Throughout this document, values are a machine-learned model's estimates of what the named functional would produce, not calculations or measurements. Some random noise has been added.

For the Sn/Si(110) interface with the Cr interstitial (remark: an idealized interface), ML-predicted r2SCAN gives the dopant segregation energy (best interface site relative to the semiconductor interior, negative if the interface is preferred) as -1.7 eV.
For reference, the ML-predicted r2SCAN bulk-to-interface transfer energy (dopant energy at the best interface site minus that in the semiconductor) for an extra Cu atom between lattice sites at the plane of contact between Nb₃Ir and Si(111) (remark: an idealized interface) is -1.0 eV.
The value we adopt for the ML-predicted r2SCAN best-site segregation energy (interface minus semiconductor interior) of O at an interstitial site where Nb (bcc) meets SiGe(110) (remark: an idealized interface) is -1.4 eV.
For Cu₃Se₂ on Si(100) with substitutional S at the interface (remark: an idealized interface), the interface segregation energy (lowest-energy interface site minus semiconductor bulk site) expected from ML-predicted r2SCAN is about -1.9 eV.
We report the ML-predicted r2SCAN best-site segregation energy for substitutional Se on the Si site at the interface of In (body-centred tetragonal) on SiGe(100) (remark: an idealized interface) as -1.2 eV.
In ML-predicted r2SCAN, the bulk-to-interface segregation energy associated with interstitial Pt at the plane of contact between BaGe₆ (relaxed from COD 4341768) and Si(100) (remark: an idealized interface) is -3.0 eV.
For Te at a site normally held by Si sitting between the Mo₃Si (A15) film and the SiGe(110) surface (remark: an idealized interface), we find the ML-predicted r2SCAN segregation energy per dopant atom to be -1.91 eV.
Within the ML-predicted r2SCAN approximation, the segregation energy per atom (most stable interface position minus a position inside the semiconductor) for the Sc interstitial placed at the ScGe-on-Si(100) interface (remark: an idealized interface) takes the value -1.55 eV.
[ML-predicted r2SCAN] The segregation energy (final minus initial energy as the dopant leaves the semiconductor interior for the best interface site) for Zn substituting for Si at the interface of Si(110) with an overlayer of Pt₂Si (remark: an idealized interface) is -1.5 eV.
System: the Re (hcp)/Si(110) interface with the Zn_i defect (remark: an idealized interface); functional: ML-predicted r2SCAN; solute segregation energy (energy with the dopant at its preferred interface site less that with it in the semiconductor): -2.0 eV.
Q: What is the ML-predicted r2SCAN interface segregation energy for the N_i defect located at the SiGe(100)/EuSi₂ (ThSi2 type) boundary (remark: an idealized interface)? A: -3.46 eV.
